Crystal	Symmetry	Method	Result
monoclinic PS	C2/m	ML-r2SCAN+rVV10	κ_L (avg., isotopically pure, 300 K, r2SCAN-BTE) 3 W m⁻¹ K⁻¹
monoclinic Pd10V3Cr	P2/m	ML-r2SCAN+U+rVV10	predicted energy band gap 0.0 eV